Source of all values: a machine-learned model estimating the named method's output, not calculations or measurements. Some random noise has been added.

With the ML-estimated r2SCAN functional, the best-site segregation energy for Pt at an interstitial site sitting between the Ni3Ge film and the Si(110) surface (remark: an idealized interface) works out to -2.1 eV.
The dopant segregation energy for the C_i defect sitting between the Nb film and the Ge(001) surface (remark: an idealized interface), according to ML-estimated r2SCAN, is -3.85 eV.
ML-estimated r2SCAN | an extra Ni atom between lattice sites sitting between the Ti2Cu3 film and the Ge(001) surface (remark: an idealized interface) | interface segregation energy | -2.46 eV
Property: bulk-to-interface transfer energy (dopant energy at the best interface site minus that in the semiconductor); system: HfN on Si(110) with Ge at a site normally held by Si at the interface (remark: an idealized interface); ML-estimated r2SCAN value: about -0.4 eV.
Estimated segregation energy (final minus initial energy as the dopant leaves the semiconductor interior for the best interface site) for the Ru_i defect at the interface of Si(001) with an overlayer of Zr0.9Y0.1O1.95 (remark: an idealized interface; a learned potential made the glass) (ML-estimated r2SCAN): 0.1 eV.
The table lists the ML-estimated r2SCAN interface segregation energy for substitutional S on the Ge site where CoSi2 meets Ge(111) (remark: an idealized interface) as -1.7 eV.
Estimated dopant segregation energy (positive if the dopant prefers the semiconductor interior to every interface site) for Ru at an interstitial site where MoSi2 meets Ge(110) (remark: an idealized interface) (ML-estimated r2SCAN): -2.4 eV.
In this work, the segregation energy per dopant atom for the Mo interstitial at the Y2In/SiGe(001) interface (remark: an idealized interface) at the ML-estimated r2SCAN level is -2.0 eV.
We report the ML-estimated r2SCAN segregation energy (minimum dopant energy over interface sites minus its energy within the semiconductor) for the Be-on-Si substitution sitting between the TiIr3 film and the Si(001) surface (remark: an idealized interface) as -2.3 eV.
Turning to the Na interstitial at the plane of contact between Al0.5Ca0.5O0.91N0.23 and Si3Ge(001) (remark: an idealized interface; a learned potential made the glass), the ML-estimated r2SCAN solute segregation energy (energy with the dopant at its preferred interface site less that with it in the semiconductor) amounts to -1.9 eV.
Our ML-estimated r2SCAN estimate of the segregation energy (final minus initial energy as the dopant leaves the semiconductor interior for the best interface site) for Mg on the Si sublattice at the boundary between Si(001) and a film of Ni (remark: an idealized interface) is -3.8 eV.
